# ML estimates for materials that may not exist (not simulated directly)

Ni$_{3}$ZrGe$_{2}$ [P$\bar{3}$] by ML-PBEsol+SOC -> resistivity at 300 K 66 μΩ cm
DyRu2Sb2 [I4/mmm] by ML-r²SCAN -> resistivity at 300 K 37 μΩ cm
Ba2CuAu [Pmc21] by ML-PBEsol+SOC -> resistivity at 300 K 57 μΩ cm
WB$_{2}$ [P6$_{3}$/mmc] by ML-PBEsol+SOC -> resistivity at 300 K 13 μΩ cm
PdLi$_{2}$H$_{2}$ [I4/mmm] by ML-r²SCAN -> resistivity at 300 K 12 μΩ cm
Sc5Te2PS3 [C2/m] by ML-PBEsol -> resistivity at 300 K 35 μΩ cm
Zn$_{2}$CuSr [R$\bar{3}$m] by ML-r²SCAN -> resistivity at 300 K 15 μΩ cm
NiScSi [Pnma] by ML-r²SCAN -> resistivity at 300 K 34 μΩ cm
Zr11Bi3BAu2N2 [Imm2] by ML-r²SCAN -> resistivity at 300 K 116 μΩ cm
Mn [P6$_{3}$/mmc] by ML-PBEsol+SOC -> resistivity at 300 K 71 μΩ cm
Ta$_{3}$TiSi$_{4}$ [R$\bar{3}$c] by ML-PBEsol+SOC -> resistivity at 300 K 51 μΩ cm
RuMnAs$_{6}$ [C2/m] by ML-r²SCAN -> resistivity at 300 K 121 μΩ cm
Ta$_{3}$B [Pnma] by ML-PBEsol -> resistivity at 300 K 55 μΩ cm
Ga$_{4}$Au$_{2}$Na [Pnma] by ML-r²SCAN -> resistivity at 300 K 29 μΩ cm
NaSi$_{2}$Tl [P$\bar{1}$] by ML-r²SCAN -> resistivity at 300 K 59 μΩ cm
Er$_{3}$CSe$_{2}$ [Immm] by ML-r²SCAN -> resistivity at 300 K 34 μΩ cm
Sc$_{2}$CN [P4/mmm] by ML-r²SCAN -> resistivity at 300 K 17 μΩ cm
NiMg$_{3}$Ce$_{5}$Sb$_{4}$ [P2] by ML-PBEsol -> resistivity at 300 K 147 μΩ cm
Hf2ZrC3 [P-3m1] by ML-PBEsol -> resistivity at 300 K 13 μΩ cm
Pt$_{7}$IrCo$_{4}$Sc$_{4}$ [R3m] by ML-r²SCAN -> resistivity at 300 K 34 μΩ cm
Pd$_{12}$Nb$_{3}$Zr [P$\bar{3}$] by ML-r²SCAN -> resistivity at 300 K 48 μΩ cm
Hf2NbCu2Sb2Pd2 [Cm] by ML-PBEsol -> resistivity at 300 K 73 μΩ cm
Pt$_{2}$CoZnSc$_{2}$Hf$_{2}$ [F$\bar{4}$3m] by ML-r²SCAN -> resistivity at 300 K 46 μΩ cm
TmFePd6 [P4/mmm] by ML-r²SCAN -> resistivity at 300 K 14 μΩ cm
Sc$_{2}$Ge$_{5}$ [Cmmm] by ML-r²SCAN -> resistivity at 300 K 25 μΩ cm
Ti$_{3}$CO$_{2}$ [Immm] by ML-PBEsol -> resistivity at 300 K 22 μΩ cm
Ni$_{4}$YB [P6/mmm] by ML-r²SCAN -> resistivity at 300 K 18 μΩ cm
Ti$_{4}$Mg [I4/mmm] by ML-r²SCAN -> resistivity at 300 K 84 μΩ cm
HfPdGe [P-62m] by ML-r²SCAN -> resistivity at 300 K 76 μΩ cm
Cu$_{3}$Y$_{12}$C$_{6}$SeS$_{2}$ [P$\bar{6}$m2] by ML-r²SCAN -> resistivity at 300 K 100 μΩ cm
La$_{2}$Sc$_{3}$B$_{5}$Pt$_{9}$C$_{6}$ [P4/nmm] by ML-PBEsol -> resistivity at 300 K 35 μΩ cm
Au$_{2}$LaGe$_{2}$ [C222$_{1}$] by ML-PBEsol+SOC -> resistivity at 300 K 40 μΩ cm